{"formula": "Ca1 Cd1 F24 K8 Ni6", "sg": "R-3m", "xc": "ML-r2SCAN+U and HSE06", "electronic dielectric constant": 2.17}
{"formula": "Ge1 In1 O6 Sb1", "sg": "P42nm", "xc": "ML-r2SCAN+U and HSE06", "electronic dielectric constant": 3.97}
{"formula": "CuMgZnInSe4", "sg": "Pc", "xc": "ML-r2SCAN", "electronic contribution to the dielectric constant from r2SCAN": 6.91}
{"formula": "In1 O3 P1", "sg": "P-421c", "xc": "ML-r2SCAN", "electronic dielectric constant": 3.68}
{"formula": "Cr7 O32 Pb8 Si1", "sg": "P1", "xc": "ML-r2SCAN", "electronic contribution to the dielectric constant from r2SCAN": 4.59}
{"formula": "O5 P1 Ta1", "sg": "C2", "xc": "ML-r2SCAN", "electronic dielectric constant": 3.63}
{"formula": "Ca2HfO4", "sg": "Pbca", "xc": "ML-r2SCAN", "electronic contribution to the dielectric constant from r2SCAN": 3.74}
{"formula": "Ba5P2O2", "sg": "P4/mmm", "xc": "ML-r2SCAN", "electronic dielectric constant": 6.81}